# Output of a DFT surrogate for possibly hypothetical materials

We ran ML-r2SCAN+rVV10 on BaF₂(111)/Cu₂ZnSnS₄(100) (remark: this method failed a lab check) and found that its work of separation is 0.3 J/m².
We ran ML-r2SCAN+rVV10 on tetragonal MoO₂(101)/PtS₂(0001) (remark: this method failed a lab check) and found that its work of separation is 0.9 J/m².
When BeSe(111)A/FeP₂(101) is calculated with ML-r2SCAN+rVV10 (remark: this method failed a lab check), the work of separation is 1.3 J/m².
We ran ML-r2SCAN+rVV10 on GdScO₃(100)/MgO(100) (remark: this method failed a lab check) and found that its work of separation is 1.0 J/m².